Q: What does ML-r²SCAN+rVV10 give for Sb4Te3Se3 (2L) (remark: this method failed a lab check)?
A: The reversible work of separation per unit interface area is 0.310 J/m².

Q: What does ML-r²SCAN+rVV10 give for bilayer NbTe4I (remark: this method failed a lab check)?
A: The reversible work of separation per unit interface area is 0.284 J/m².

Task: estimate the ML-r²SCAN+rVV10 result for SnTeS4 (2L) (remark: this method failed a lab check).
Answer: reversible work of separation per unit interface area 0.254 J/m²

Task: estimate the ML-r²SCAN+rVV10 result for bilayer ThTe2 (remark: this method failed a lab check).
Answer: reversible work of separation per unit interface area 0.255 J/m²

Task: estimate the ML-r²SCAN+rVV10 result for MoPdTeO6 (2L) (remark: this method failed a lab check).
Answer: reversible work of separation per unit interface area 0.577 J/m²

Task: estimate the ML-r²SCAN+rVV10 result for SbI3 (2L) (remark: this method failed a lab check).
Answer: reversible work of separation per unit interface area 0.192 J/m²

Task: estimate the ML-r²SCAN+rVV10 result for bilayer NaNiPO3F(OH) (remark: this method failed a lab check).
Answer: reversible work of separation per unit interface area 0.560 J/m²

Q: What does ML-r²SCAN+rVV10 give for Nb2LiSe4 (2L) (remark: this method failed a lab check)?
A: The reversible work of separation per unit interface area is 0.382 J/m².